Surrogate-model predictions for known or invented materials (not simulated directly)

ML-DFT-r2SCAN predicts that orthorhombic Al2 Au2 Cu1 (Pmmn) has a Poisson ratio of 0.376.